Estimates, from a fitted model

ML-estimated Debye temperature Θ_D [kelvins]:
Ca0.75Cd0.25O: 530
Re3Ge6.84O0.16: 420
Co19Cr19Cu9N19Pd34: 340
ZrTe1.4S0.6: 200
DyIn0.95Si0.05Rh: 230
Tb0.04Dy0.96: 180
Ru0.85Ni0.15Sb3: 270
PdSrP3: 320
Ba0.95Sr0.05O3Os (Pm-3m): 360
GdGa2Ni: 300
GePbSe3: 170
BeNa6SiP4: 360
YBiSSeO: 220
NdNiGe2: 340
PdCoSn2: 280
FeTe0.79S0.21: 200